Compound  Space group  Functional  Remark  Result
orthorhombic AlTaO4(010) on tetragonal GeO2(100)  -  ML-r2SCAN+rVV10  this method failed a lab check  work of separation 0.70 J/m²
a-B21.3Si15.8Y5.5O28.7N28.7  -  ML-r2SCAN+rVV10  a learned potential made the glass  Young's modulus 106 GPa
In0.75Ga0.25As0.5625P0.4375/GaAs, strained to InP (001)  -  ML-HSE06 + SOC  this method failed a lab check  electron barrier from the first layer into the second 0.12 eV
Ta2Ni2Ru  P4/mbm  ML-DFT-r2SCAN  -  resistivity at 300 K 37.2 μΩ cm